These calculated values have been blurred a little, so none is exact

approximate HSE06 run on 4H-SiC, one N atom in place of a host C atom adjacent to a single S atom replacing C finished: binding energy for N_C(+1) + S_C(+1) → N_C–S_C(+2) = -0.75 eV
approximate HSE06 run on theta-Al2O3 (space group C2/m), F_O-H_i pair finished: binding energy for F_O(-1) + H_i(-1) → F_O–H_i(-2) = -0.37 eV
approximate HSE06 run on monoclinic HfO2 (space group P21/c), vacancy left by a missing O atom immediately neighbouring a single S atom replacing O (remark: S_O–v_O(+6) is lower with its parts further apart; S_O–v_O(+6) has rearranged away from the named sites; S_O–v_O(+6) may not be converged; the host may rearrange around S_O–v_O(+6); a level of S_O–v_O may be missing) finished: binding energy of the complex formed via S_O(+4) + v_O(+2) → S_O–v_O(+6) = -0.86 eV
approximate HSE06 run on diamond cubic Si (space group Fd-3m), Pd replacing a Si atom finished: 0/-1 transition level relative to the CBM (downward) = -0.03 eV